# Neural-network predictions for materials that may not exist (not simulated directly)

Compound & Space group & Theory & Magnon bandwidth [meV] \\
\hline
V3Cr2Mn & P4/mmm & ML-r2SCAN meta-GGA & 766 \\